# Properties predicted by machine learning (not simulated directly)

Crystal & Symmetry & Functional & Work function φ [eV] \\
\hline
(001) tetragonal LiTaGa$_{2}$ surface & P4/mmm, #123 & ML-PBEsol & 3.18 \\
(12-1) monoclinic Cs$_{12}$O$_{3}$Te$_{2}$ surface & P2$_{1}$/m, #11 & ML-r2SCAN+rVV10 & 1.78 \\